Estimates, from a fitted model

# ML-estimated energy gap [eV]; ML-estimated volume per atom [Å³]; ML-estimated modulus of elasticity [GPa]; ML-estimated hardness [GPa]
ClCs2I5Ti | 1.0 40 15.0 0.8
hexagonal Ga5C3N (space group P6_3/mmc) | 1.6 12.4 216 9
orthorhombic Rb2CoO2 (space group Ibam) | 2.3 21 32.4 1.9
orthorhombic Eu5Te4Ga4S7 (space group Imm2) | 1.7 27 54 2.4
tetragonal Ge0.969Ga0.026Mo0.0048Sb0.0002O2 (space group P4_2/mnm) | 4.6 9.4 352 19
LaGd3Mg9Sb9P | 0.47 28 70 2.6
Yb2Zn0.2Cd0.8S4 | 2.5 24 65 3.1
NaBi0.9Ta0.1O2 | 2.7 15.5 63 2.6